Machine-learning estimates, not calculations

When fcc Cu(111) on a PbFCl-type CaHBr(001) substrate is calculated with surrogate r²SCAN+rVV10 (remark: this method failed a lab check: work of separation), the ideal work of separation (W_sep) is 0.31 J/m^2.